According to ML-r2SCAN meta-GGA, the (001) face of RbAl(NH2)F3 (space group P2_12_12_1) has an ionization energy of 5.7 eV.